- amorphous Co57B43 oxynitride with 53% N: ML-r2SCAN (remark: a learned potential made the glass) static dielectric constant 11.0
- KZnAs (P4/nmm): ML-r2SCAN (remark: without LO-TO splitting) ω_max(Γ) 207 1/cm